Machine-learning estimates, not calculations

compound, method, remark, work of separation [J/m2]
orthorhombic BaTiO3 (100)/Cs2Se3 (010), estimated r2SCAN+rVV10, -, 0.63
LaCd (100)/GaF3 (01-12), estimated r2SCAN+rVV10, this method failed a lab check: work of separation, 2.83
PdSb2 (100)/V3S (110), estimated r2SCAN+rVV10, -, 1.83
Fm-3m Ag(111) on R-3 CaPtF6(11-20), estimated r2SCAN+rVV10, this method failed a lab check: work of separation, 0.98